Surrogate-model predictions

ML-HSE run on ZB InP, substitutional K impurity at the In site paired with a substitutional O impurity at the P site (KIn–OP) finished: binding energy (positive if they attract) (K_In(-2) + O_P(+1) → K_In–O_P(-1)) = 1.92 eV
ML-HSE run on 2H-MoS2, Fe at an interstitial site paired with vanadium at an interstitial site finished: binding energy (positive if they attract) (Fe_i(+1) + vanadium_i(0) → Fe_i–vanadium_i(+1)) = 0.64 eV
surrogate HSE run on 4H-SiC (P63mc), F on C's site next to Ti on C's site finished: binding energy (positive if they attract) (between neutral defects) = 1.74 eV
ML-HSE run on HfZrO4 (No. 7), substitutional Ge impurity at the Hf site paired with a substitutional Ta impurity at the Hf site (GeHf–TaHf), chemically ordered alloy finished: binding energy (positive if they attract) (between neutral defects) = 0.48 eV
ML-estimated HSE run on C-type Y2O3, substitutional W impurity at the Y site paired with an Y vacancy (WY–VY) finished: binding energy (positive if they attract) (W_Y(0) + v_Y(-3) → W_Y–v_Y(-3)) = 0.41 eV
ML-HSE run on baddeleyite (ZrO2), substitutional Sn impurity at the Zr site paired with a substitutional Sn impurity at the Zr site (SnZr–SnZr) finished: binding energy (positive if they attract) (between neutral defects) = 0.12 eV
surrogate HSE run on c-Si, substitutional As paired with Na at an interstitial site (As_Si–Na_i) finished: binding energy (positive if they attract) (As_Si(+1) + Na_i(+1) + 2 e⁻ → As_Si–Na_i(0)) = 0.09 eV
ML-estimated HSE run on zincite (ZnO), substitutional I impurity at the O site paired with a native Zn interstitial (I_O–Zn_i) finished: binding energy (positive if they attract) (I_O(+1) + Zn_i(+2) + 2 e⁻ → I_O–Zn_i(+1)) = -0.53 eV
ML-predicted HSE run on alpha-GaN, substitutional Zn impurity at the Ga site paired with Cu at an interstitial site (Zn_Ga–Cu_i) finished: binding energy (positive if they attract) (Fermi level at mid-gap) = 0.93 eV
surrogate HSE run on diamond-cubic Ge (Fd-3m), Zn on Ge's site next to interstitial N finished: binding energy (positive if they attract) (Zn_Ge(-2) + N_i(+1) → Zn_Ge–N_i(-1)) = 1.08 eV
ML-HSE run on rutile SnO2, substitutional As impurity at the Sn site paired with Fe at an interstitial site (As_Sn–Fe_i) finished: binding energy (positive if they attract) (As_Sn(+1) + Fe_i(0) → As_Sn–Fe_i(+1)) = 1 eV
estimated HSE run on tetragonal SrTiO3, substitutional Sn impurity at the Sr site paired with C at an interstitial site (Sn_Sr–C_i) finished: binding energy (positive if they attract) (Sn_Sr(+2) + C_i(+4) → Sn_Sr–C_i(+6)) = 0.59 eV
surrogate HSE run on β-Si3N4, substitutional O impurity at the N site paired with a substitutional Ta impurity at the Si site (ON–TaSi) finished: binding energy (positive if they attract) (O_N(-1) + Ta_Si(-1) → O_N–Ta_Si(-2)) = 2.25 eV
surrogate HSE run on monoclinic HfO2 (P21/c), vacancy of O next to interstitial Cu finished: binding energy (positive if they attract) (v_O(-1) + Cu_i(-1) → v_O–Cu_i(-2)) = 1.42 eV
ML-predicted HSE run on InGaZnO4 (P2/m), Sr on Zn's site next to Te on O's site, an ordered alloy finished: binding energy (positive if they attract) (Sr_Zn(0) + Te_O(0) → Sr_Zn–Te_O(0)) = 0.2 eV
surrogate HSE run on bixbyite In2O3 (No. 206), substitutional Li impurity at the In site paired with Na at an interstitial site (Li_In–Na_i) finished: binding energy (positive if they attract) (between neutral defects) = 2.64 eV